Surrogate-model predictions

We ran estimated HSE06 hybrid DFT on a Ti–Al defect pair (TiGa–AlGa) in hexagonal gallium nitride and found that its binding energy (positive if they attract) (Al_Ga(0) + Ti_Ga(+1) → Al_Ga–Ti_Ga(+1)) is 0.01 eV.

We ran ML-estimated HSE06 hybrid DFT on Ba on Zr's site next to Sc on Zr's site in monoclinic ZrO2 (P21/c) and found that its binding energy (positive if they attract) (between neutral defects) is 1.03 eV.